Machine-learning estimates, not calculations

When diffusion of interstitial tungsten in ZnTe (q = 0) is calculated with ML-HSE, the migration barrier is 0.92 eV.
When diffusion of interstitial gold in hexagonal BN (q = 0) is calculated with ML-estimated r²SCAN, the migration barrier is 0.2 eV.
We ran ML-predicted r²SCAN on diffusion of interstitial molybdenum in rutile SnO2 (q = +4) and found that its migration barrier is 1.42 eV.
When Sn migration by the interstitial mechanism in GaN (P63mc) (wurtzite, charge 0) is calculated with ML-predicted r²SCAN, the migration barrier is 1.48 eV.
When diffusion of interstitial boron in ordered crystalline InGaZnO4 (q = +1) is calculated with surrogate r²SCAN, the migration barrier is 1.3 eV.
When diffusion of interstitial bromine in GaSb (q = -1) is calculated with surrogate r²SCAN, the migration barrier is 0.97 eV.
When diffusion of interstitial aluminum in ordered ferroelectric HfZrO4 (q = +1) is calculated with surrogate r²SCAN, the migration barrier is 1.98 eV.
We ran ML-predicted HSE on the bismuth–vacancy pair moving on the silicon sublattice in 4H-SiC (q = 0) and found that its migration barrier is 5.7 eV.